Estimates from a network trained on simulations for known or invented materials

With ML-r2SCAN+rVV10, we obtain for Ag(111) on BaO(110) (rock salt structure) (remark: this method failed a lab check) a reversible work per unit area to separate the interface into two free surfaces of 0.8 J m⁻².
Calculations on K(110) deposited on anatase-type TiO2(101) with ML-r2SCAN+rVV10 (remark: this method failed a lab check) yield a reversible work per unit area to separate the interface into two free surfaces of 1.0 J m⁻².
Calculations on Cd(0001) deposited on Ti-terminated Ti2SnC(0001) with ML-r2SCAN+rVV10 (remark: this method failed a lab check) yield a reversible work per unit area to separate the interface into two free surfaces of 3.0 J m⁻².
With ML-r2SCAN+rVV10, we obtain for Ba(110) deposited on YF3(001) (remark: this method failed a lab check) a reversible work per unit area to separate the interface into two free surfaces of 0.8 J m⁻².
Calculations on W(110) deposited on NaCl(001) with ML-r2SCAN+rVV10 (remark: this method failed a lab check) yield a reversible work per unit area to separate the interface into two free surfaces of 0.4 J m⁻².
Calculations on Ir(001) deposited on V2C(111) with ML-r2SCAN+rVV10 (remark: this method failed a lab check) yield a reversible work per unit area to separate the interface into two free surfaces of 5.1 J m⁻².
Calculations on Pt3Sn(111) on HfN(001) (rock salt structure) with ML-r2SCAN+rVV10 (remark: this method failed a lab check) yield a reversible work per unit area to separate the interface into two free surfaces of 3.5 J m⁻².
With ML-r2SCAN+rVV10, we obtain for Sn(100) deposited on MgF2(101) (remark: this method failed a lab check) a reversible work per unit area to separate the interface into two free surfaces of 0.3 J m⁻².
Calculations on Ir(111) deposited on TaB(101) with ML-r2SCAN+rVV10 (remark: this method failed a lab check) yield a reversible work per unit area to separate the interface into two free surfaces of 5.0 J m⁻².
Calculations on Al(001) deposited on Mo2C(111) with ML-r2SCAN+rVV10 (remark: this method failed a lab check) yield a reversible work per unit area to separate the interface into two free surfaces of 3.3 J m⁻².
Calculations on In(101) on MoB(110) (α-MoB structure) with ML-r2SCAN+rVV10 (remark: this method failed a lab check) yield a reversible work per unit area to separate the interface into two free surfaces of 2.0 J m⁻².
With ML-r2SCAN+rVV10, we obtain for Au(111) deposited on LaAlO3(11−20) (remark: this method failed a lab check) a reversible work per unit area to separate the interface into two free surfaces of 0.8 J m⁻².
With ML-r2SCAN+rVV10, we obtain for Sn(100) on SnO2(101) (rutile structure) (remark: this method failed a lab check) a reversible work per unit area to separate the interface into two free surfaces of 1.3 J m⁻².
Calculations on Bi(0001) deposited on WO2(100) with ML-r2SCAN+rVV10 (remark: this method failed a lab check) yield a reversible work per unit area to separate the interface into two free surfaces of 0.6 J m⁻².
With ML-r2SCAN+rVV10, we obtain for Fe(110) deposited on Si-terminated W5Si3(110) (remark: this method failed a lab check) a reversible work per unit area to separate the interface into two free surfaces of 4.0 J m⁻².
With ML-r2SCAN+rVV10, we obtain for NiAl(110) on TiSi-ended Ti5Si3(0001) (Mn5Si3 structure) (remark: this method failed a lab check) a reversible work per unit area to separate the interface into two free surfaces of 3.0 J m⁻².